Calculated results with some random noise added

Formula & System & Theory & Remark & Result \\
\hline
β-Ga2O3 & C on O's site next to Hf on Ga's site & approximate HSE06 & C_O–Hf_Ga(+5) may not be converged; the host may rearrange around C_O–Hf_Ga(+5) & binding energy (positive if they attract) (C_O(+4) + Hf_Ga(+1) → C_O–Hf_Ga(+5)) -2.29 eV \\
3C-SiC & boron replacing a carbon atom next to boron in place of one carbon atom & approximate HSE06 & - & energy gain upon B_C(0) + B_C(0) → B_C–B_C(0) 1.85 eV \\
monoclinic ZrO2 & nearest-neighbour configuration of an empty O lattice site and a single Ga atom replacing Zr & approximate HSE06 & - & transition level above valence band (-2/-3) 5.06 eV \\
monoclinic HfO2 & C at a site normally held by O and Ca occupying one Hf site side by side & approximate HSE06 & the host may rearrange around C_O–Ca_Hf(+1) & thermodynamic charge transition level (+1/0) from the valence band 3.56 eV \\
wurtzite AlN & interstitial Hf atoms carrying total charge +4 & approximate HSE06 & In r2SCAN a form with the displaced host atom further from the guest, or the host further rearranged, lies up to 0.6 eV below the lowest compact form & long-range migration barrier (within the (0 0 1) plane) 1.65 eV \\
wurtzite ZnO & nearest-neighbor pair of a Zn vacancy and substitutional Al on the Zn sublattice & approximate HSE06 & - & transition level above valence band (+1/0) -0.09 eV \\